# Values estimated by a neural network for known or invented materials (not first-principles results)

Formula & Symmetry & Theory & Result \\
\hline
Mg$_3$Zr$_2$SnTe$_6$Se$_3$ & C2/m & ML-DFT-r2SCAN & phonon-limited resistivity at 300 K 110 μΩ cm \\
Ba3Ga36Ag18PtPb & P4/mmm & ML-DFT-r2SCAN & estimated band gap 0.00 eV \\